According to ML-r2SCAN+D3, a-Ga0.04As0.03Se0.5S0.43 (remark: a learned potential made the glass) has a predicted band gap excluding tail states of 1.7 eV.
According to ML-r2SCAN meta-GGA, PdTiO4(1 0 1) (space group Ima2, #46) (from the bulk band edges) has an ionisation energy of 7.0 eV.